Please note that all values here are machine-learned estimates of the indicated method's results, not actual calculations or measurements. Some random noise has been added.

As for MgF2(101) (rutile structure) covered first with Si impurities at 2.0e14 cm⁻² and then with Be(0001) (remark: not checked against measurements), the work of separation (relaxed separated slabs minus the joined interface, per unit area, with the impurity on its preferred side) with ML-predicted r2SCAN comes out at 0.1 J/m².
The ML-predicted r2SCAN+rVV10 number for the separation energy per unit area (after relaxation, impurity kept on the side that minimizes the energy) of Ag(001) in contact with FeB-type HfSi(111) across an interface containing 4.1e14 F atoms per square centimetre (remark: this method has passed no lab check, and failed one on pairs that react) is 1.28 J/m².
The value we adopt for the ML-predicted r2SCAN+rVV10 work of separation of an interface holding C at 0.85 monolayer coverage between Ta(110) and N-ended Ta2N(-12-11) (ε-Fe2N structure) (remark: this method has passed no lab check, and failed one on pairs that react) is 3.2 J/m².
Applied to the Na(110)/TaB(111) (CrB structure) boundary decorated with 1/2 ML of F (remark: this method has passed no lab check, and failed one on pairs that react), ML-predicted r2SCAN+rVV10 gives the impurity-modified work of separation as 1.35 J/m².
Modelling V(110) on V-ended V2AlC(0001) (211 MAX structure) with an amount of B equivalent to 1/3 ML between them (remark: not checked against measurements) with ML-predicted r2SCAN, one finds that the film-substrate work of separation (including relaxation, with the impurity remaining on the surface where it is more stable) is 5.9 J/m².
ML-predicted r2SCAN+rVV10 predicts the relaxed work of separation (impurity left on the energetically preferred surface) for the Pt(001)/C54-type TiSi2(001) junction incorporating an amount of Zr equivalent to 1/3 ML (remark: this method has passed no lab check, and failed one on pairs that react) to be 3.7 J/m2.
For the relaxed work of separation (impurity left on the energetically preferred surface) for the Ni(111)/baddeleyite-type ZrO2(111) boundary decorated with 5.1e14 F atoms per square centimetre (remark: this method failed a lab check: a work of adhesion's change between two substrates), the ML-predicted r2SCAN+rVV10 value is 1.6 J/m².
Density functional theory with ML-predicted r2SCAN+rVV10 puts the relaxed interfacial work of separation for Ta-ended Ta2AlC(0001) (211 MAX structure) covered first with 4.1e14 atoms/cm² of C and then with Pb(111) (remark: this method has passed no lab check, and failed one on pairs that react) at about 2.0 J/m².
For the work of separation after relaxation for Cd(0001) on B-ended CuAl2-type Ta2B(001) with 7.0 atoms of F per square nanometre where the two meet (remark: this method has passed no lab check, and failed one on pairs that react), the ML-predicted r2SCAN+rVV10 value is 0.84 J/m2.
